Task: estimate the ML-r2SCAN with HSE06 band edges result for a substitutional Si impurity at the Al site in Al₄CO₄ (Cmc2₁) (Δμ at the growth limit of lowest defect ΔHf) (remark: further charges may be stable).
Answer: ΔHf (EF = E_VBM + Eg/2) 0.90 eV

Q: What does an ML model of the study of a defect (r2SCAN+rVV10, against HSE06's band edges) give for a substitutional N impurity at the Se site in RbHoBaSe₃ (Cmcm) (remark: further charges may be stable)?
A: The formation energy of the defect with the Fermi level at mid-gap, under growth conditions that favour it is 1.64 eV.